Properties predicted by machine learning for real and hypothetical materials (not calculations)

When ZnV$_{3}$O(PO$_{4}$)$_{3}$ [#11] is calculated with ML-r²SCAN+U (remark: without LO-TO splitting), the maximum zone-center phonon frequency (no LO-TO splitting) is 1195 cm^-1.
We ran ML-r²SCAN+U on SrVZr2O6 [C2/c] (remark: without LO-TO splitting) and found that its maximum zone-center phonon frequency (no LO-TO splitting) is 716 cm^-1.
When Ca(ClO$_{3}$)$_{2}$·H$_{2}$O [#14] is calculated with ML-r²SCAN0 (remark: without LO-TO splitting), the maximum zone-center phonon frequency (no LO-TO splitting) is 3684 cm^-1.
We ran ML-r²SCAN+U+rVV10 on BaZnCrF$_{7}$ [#14] (remark: without LO-TO splitting) and found that its maximum zone-center phonon frequency (no LO-TO splitting) is 612 cm^-1.
When La$_{2}$MgPdO$_{6}$ [#194] is calculated with ML-r2SCAN (remark: without LO-TO splitting), the maximum zone-center phonon frequency (no LO-TO splitting) is 699 cm^-1.
We ran ML-r2SCAN on ThZr$_{2}$O$_{6}$ [#12] (remark: without LO-TO splitting) and found that its maximum zone-center phonon frequency (no LO-TO splitting) is 713 cm^-1.
When CsY$_{5}$S$_{8}$ [#12] is calculated with ML-r²SCAN+rVV10 (remark: without LO-TO splitting), the maximum zone-center phonon frequency (no LO-TO splitting) is 342 cm^-1.
When CuAlGeTe$_{4}$ [#82] is calculated with ML-r²SCAN+rVV10 (remark: without LO-TO splitting), the maximum zone-center phonon frequency (no LO-TO splitting) is 310 cm^-1.
When MgCo$_{2}$O$_{4}$ [#11] is calculated with ML-r²SCAN+U (remark: without LO-TO splitting), the maximum zone-center phonon frequency (no LO-TO splitting) is 690 cm^-1.
We ran ML-r2SCAN on TmFe4Si2 [Pnnm] (remark: without LO-TO splitting) and found that its maximum zone-center phonon frequency (no LO-TO splitting) is 410 cm^-1.
We ran ML-r2SCAN on NdMgTeAsO$_{4}$ [#1] (remark: without LO-TO splitting) and found that its maximum zone-center phonon frequency (no LO-TO splitting) is 731 cm^-1.
We ran ML-r2SCAN on FrOH·H2O [Amm2] (remark: without LO-TO splitting) and found that its maximum zone-center phonon frequency (no LO-TO splitting) is 3562 cm^-1.
We ran ML-r2SCAN on ordered CuIn$_{0.5}$Al$_{0.5}$Se$_{2}$ [#121] (remark: without LO-TO splitting) and found that its maximum zone-center phonon frequency (no LO-TO splitting) is 363 cm^-1.
When ordered K$_{1.5}$Rb$_{1.5}$PSe$_{4}$ [#62] is calculated with ML-r²SCAN+rVV10 (remark: without LO-TO splitting), the maximum zone-center phonon frequency (no LO-TO splitting) is 450 cm^-1.
When Ca$_{4}$CeN$_{4}$ [#2] is calculated with ML-r2SCAN (remark: without LO-TO splitting), the maximum zone-center phonon frequency (no LO-TO splitting) is 569 cm^-1.
When Ag$_{2}$CdSiSeS$_{3}$ [#8] is calculated with ML-r2SCAN (remark: without LO-TO splitting), the maximum zone-center phonon frequency (no LO-TO splitting) is 496 cm^-1.
When Ba$_{6}$Y$_{3}$Mo$_{5}$W$_{2}$O$_{30}$ [#19] is calculated with ML-r²SCAN+U+rVV10 (remark: without LO-TO splitting), the maximum zone-center phonon frequency (no LO-TO splitting) is 899 cm^-1.
When CsFe(PO4)F [C2/c] is calculated with ML-r2SCAN (remark: without LO-TO splitting), the maximum zone-center phonon frequency (no LO-TO splitting) is 1107 cm^-1.
When Sr$_{2}$LaMoO$_{5}$N [#36] is calculated with ML-r2SCAN (remark: without LO-TO splitting), the maximum zone-center phonon frequency (no LO-TO splitting) is 1004 cm^-1.
When Sr$_{3}$MgMn$_{2}$O$_{8}$ [#99] is calculated with ML-r²SCAN+U (remark: without LO-TO splitting), the maximum zone-center phonon frequency (no LO-TO splitting) is 702 cm^-1.
We ran ML-HSE06 on Li2GeO3 [Cmc21] (remark: without LO-TO splitting) and found that its maximum zone-center phonon frequency (no LO-TO splitting) is 844 cm^-1.
When Tl$_{2}$NiF$_{4}$ [#41] is calculated with ML-r2SCAN (remark: without LO-TO splitting), the maximum zone-center phonon frequency (no LO-TO splitting) is 456 cm^-1.
We ran ML-r2SCAN on Sr$_{6}$Sn$_{6}$PbO$_{20}$ [#14] (remark: without LO-TO splitting) and found that its maximum zone-center phonon frequency (no LO-TO splitting) is 743 cm^-1.
We ran ML-r2SCAN on Tl2P2O7F2 [P1] (remark: without LO-TO splitting) and found that its maximum zone-center phonon frequency (no LO-TO splitting) is 1141 cm^-1.
When ZnMn3Te4 [R3m] is calculated with ML-r²SCAN+rVV10 (remark: without LO-TO splitting), the maximum zone-center phonon frequency (no LO-TO splitting) is 217 cm^-1.
We ran ML-r2SCAN on La$_{12}$Tl$_{8}$As$_{7}$C$_{2}$N$_{5}$ [#216] (remark: without LO-TO splitting) and found that its maximum zone-center phonon frequency (no LO-TO splitting) is 753 cm^-1.
When Li$_{3}$MnO$_{4}$ [#215] is calculated with ML-r²SCAN+U (remark: without LO-TO splitting), the maximum zone-center phonon frequency (no LO-TO splitting) is 800 cm^-1.
When Sn$_{2}$Te$_{3}$ [#88] is calculated with ML-r²SCAN+rVV10 (remark: without LO-TO splitting), the maximum zone-center phonon frequency (no LO-TO splitting) is 165 cm^-1.
When TlSb3I12 [R-3] is calculated with ML-r²SCAN+rVV10 (remark: without LO-TO splitting), the maximum zone-center phonon frequency (no LO-TO splitting) is 163 cm^-1.
When SrV$_{3}$O$_{8}$ [#11] is calculated with ML-PBEsol+U (remark: without LO-TO splitting), the maximum zone-center phonon frequency (no LO-TO splitting) is 1000 cm^-1.
We ran ML-r2SCAN on BaMgSb$_{3}$PO$_{4}$F$_{10}$ [#1] (remark: without LO-TO splitting) and found that its maximum zone-center phonon frequency (no LO-TO splitting) is 1068 cm^-1.
We ran ML-r2SCAN on Ag$_{7}$Zn(P$_{2}$O$_{7}$)$_{4}$ [#166] (remark: without LO-TO splitting) and found that its maximum zone-center phonon frequency (no LO-TO splitting) is 1163 cm^-1.